Estimated by a model fitted to DFT

{"formula": "Zr(0001) [P63/mmc] on top of Sb2Te(0001) [P-3m1]", "xc": "ML-predicted r2SCAN+rVV10", "W_sep [J/m^2]": 1.95}
{"formula": "Pm-3m Ba3SnO(100) on Fm-3m Rh2P(100)", "xc": "ML-predicted r2SCAN+rVV10", "W_sep [J/m^2]": 2.69}
{"formula": "ScAl3(110) [Pm-3m] on top of VB2(10-11) [P6/mmm]", "xc": "ML-predicted r2SCAN+rVV10", "W_sep [J/m^2]": 2.87}
{"formula": "Pm-3m TmTl(111) on P6/mmm LaZn5(11-21)", "xc": "ML-predicted r2SCAN+rVV10", "W_sep [J/m^2]": 2.14}
{"formula": "I41md TaP(103) on Cmcm ZrSi2(021)", "xc": "ML-predicted r2SCAN+rVV10", "W_sep [J/m^2]": 2.07}
{"formula": "MnGa(001) [P4/mmm] on top of TaS2(0001) [P63/mmc]", "xc": "ML-predicted r2SCAN+rVV10", "W_sep [J/m^2]": 2.37}
{"formula": "VB2(10-11) [P6/mmm] on top of Ni2Si(101) [Pnma]", "xc": "ML-predicted r2SCAN+rVV10", "W_sep [J/m^2]": 3.56}
{"formula": "Ti5Si3(10-10) [P63/mcm] on top of HfO2(110) [Pca21]", "xc": "ML-predicted r2SCAN+rVV10", "remark": "this method failed a lab check: work of separation", "W_sep [J/m^2]": 3.13}
{"formula": "NaI(110) [Fm-3m] on top of CaF2(110) [Fm-3m]", "xc": "ML-predicted r2SCAN+rVV10", "W_sep [J/m^2]": 0.38}
{"formula": "Ni(111) [Fm-3m] on top of BaNb4O6(001) [P4/mmm]", "xc": "ML-predicted r2SCAN+rVV10", "W_sep [J/m^2]": 1.87}
{"formula": "HfB2(0001) [P6/mmm] on top of ThTe(111) [Pm-3m]", "xc": "ML-predicted r2SCAN+rVV10", "W_sep [J/m^2]": 3.92}
{"formula": "Li(110)/MgGa2O4(001) interface", "xc": "ML-predicted r2SCAN+rVV10", "remark": "this method failed a lab check: a work of adhesion's change between two substrates", "W_sep [J/m^2]": 1.49}